Approximate values from a learned model for known or invented materials:

When In0.5Al0.3125Ga0.1875As/Al0.125Ga0.875As0.6875Sb0.3125 on GaAs(001) is calculated with ML-HSE06 with spin–orbit coupling (remark: this method failed a lab check), the VBO (first layer relative to the second layer) is -0.4 eV.
We ran ML-r2SCAN+rVV10 on melt-quenched amorphous Ta0.56Bi0.35Ti0.05La0.04O2.085 (remark: a learned potential made the glass) and found that its formation energy per atom is -2.6 eV atom⁻¹.
When a film of Gd3BiO3(20-1) on cubic ZrO2(110) is calculated with ML-r2SCAN+rVV10 with HSE06 band edges (remark: 4f levels left out), the VBO (film relative to the substrate) is 4.7 eV.
When Co8MgCa3O16 [P63/mmc] is calculated with ML-r2SCAN, quasi-harmonic to first order, the direction-averaged linear expansion coefficient αL(300 K) computed with the r2SCAN functional is 6 ppm/K.
When a film of CaS(100) on LiBr(110) is calculated with ML-r2SCAN+rVV10 with HSE06 band edges, the VBO (film relative to the substrate) is 1.2 eV.
We ran ML-HSE06 on a Si interstitial in terbium pyrosilicate [C2/m] (remark: further charges may be stable; 4f levels left out) and found that its E(+/0) - E_VBM is 4.5 eV.
We ran ML-r2SCAN on Y3Ni13Sb2 [P6/mmm] and found that its formation energy is -0.3 eV atom⁻¹.
We ran ML-r2SCAN on a neutral Se vacancy defect in InCdSbSe [R3m] (Se-rich) and found that its ΔEf is 3.0 eV.
We ran ML-r2SCAN+rVV10 on Na7C18(GaH4)3 [P3m1] and found that its estimated E_gap is 0.0 eV.
We ran ML-HSE06 on a Ge vacancy defect in Zn2GeSiP4 [I-4] (remark: further charges may be stable) and found that its E(+/0) - E_VBM is 0.8 eV.
When amorphous Si52Y27Sc21 oxide is calculated with ML-r2SCAN (remark: a learned potential made the glass), the formation energy per atom is -3.3 eV atom⁻¹.
When CuSiAsS(11-20) surface [R3m] is calculated with ML-r2SCAN, the ionization energy is 5.0 eV.
When Zr2CaN2S2 [R-3m] is calculated with ML-r2SCAN+rVV10, the G is 65 GPa.
We ran ML-r2SCAN on amorphous Sn39Zn39Hf16In6 oxide (remark: a learned potential made the glass) and found that its DC dielectric constant is 16.
We ran ML-r2SCAN+rVV10 on ScCoCsTe3 [Cmcm] (remark: without LO-TO splitting) and found that its top zone-centre optical mode is 241 1/cm.
We ran ML-r2SCAN+rVV10 on NiGa2Se4 (2L) (remark: this method failed a lab check) and found that its separation work is 0.27 J m⁻².
We ran ML-HSE06 on Al2Ge2PbSO7(310) surface [C2/c] (from the bulk band edges) and found that its ionization energy is 7.5 eV.
We ran ML-r2SCAN with HSE06 band edges on a Si vacancy defect in Si6Bi3BO18 [P212121] (optimal growth conditions for forming the defect) (remark: further charges may be stable) and found that its formation energy with the Fermi level at midgap is 3.8 eV.
When LaOPo [P21/c] is calculated with ML-HSE06, the estimated E_gap is 0.6 eV.
When Sn3Tl4Rb2Te9 [P-3m1] is calculated with ML-r2SCAN+rVV10, the K0 is 23 GPa.
We ran ML-r2SCAN+rVV10 on melt-quenched amorphous Nb0.59Al0.32La0.09O2.09 (remark: a learned potential made the glass) and found that its formation energy per atom is -3.0 eV atom⁻¹.
We ran ML-r2SCAN on melt-quenched amorphous Si-H-N (24 at.% H and 11 at.% N, balance Si, ρ = 2.211 g/cm³) (remark: a learned potential made the glass) and found that its DC dielectric constant is 13.
When the RuAl(110)/α-cristobalite-structured SiO2(101) interface is calculated with ML-r2SCAN+rVV10 with HSE06 band edges, the Schottky barrier Φn is 3.7 eV.
We ran ML-r2SCAN+rVV10 with HSE06 band edges on Cu2HgSiSe4(010) with a LiZn(100) overlayer (remark: this method failed a lab check) and found that its Schottky barrier Φn is 0.1 eV.
We ran ML-r2SCAN on AgSbGeO5 [Pnna] and found that its K0 is 106 GPa.
We ran ML-r2SCAN+rVV10 with HSE06 band edges on a Nb(110) contact to PdSe2 monolayer (remark: this method failed a lab check) and found that its Schottky barrier Φn is 1.1 eV.
We ran ML-r2SCAN on amorphous Zr71Y29 (remark: a learned potential made the glass) and found that its dens. is 5.8 g/cm3.
We ran ML-r2SCAN on PtRuCoTa [Pmmm] and found that its plasma frequency is 4.2 eV.
We ran ML-r2SCAN+rVV10 with HSE06 band edges on a Re(0001) contact to SnS monolayer (remark: this method failed a lab check) and found that its Schottky barrier Φn is 0.9 eV.
We ran ML-r2SCAN on WSnYLiO6 [P21] and found that its K0 is 70 GPa.
We ran ML-r2SCAN on Ru4Rh4Pt [I4/mmm] and found that its formation energy is 0.0 eV atom⁻¹.
When an a-Y0.6Zr0.4O1.7/InGaSb2 gate stack is calculated with ML-r2SCAN with hybrid band edges (remark: a learned potential made the glass; this method failed a lab check), the electron barrier height is 2.7 eV.